Formula, Theory, Conduction offset (film less substrate) [eV]
CdTe(110) [F-43m]/Sr2Ge(100) [Pnma] interface, ML-r2SCAN+rVV10 with HSE06 band edges, -0.47
Ba2CaWO6(101) [I4/m]/Si(111) [Fd-3m] interface, ML-r2SCAN+rVV10 with HSE06 band edges, 0.79
P63/mmc GaS(0001) on Fm-3m ZrO2(110), ML-r2SCAN+rVV10 with HSE06 band edges, -2.56
CoF2(101) [P4_2/mnm]/BaSnF6(11-20) [R-3] interface, ML-r2SCAN+rVV10 with HSE06 band edges, 1.06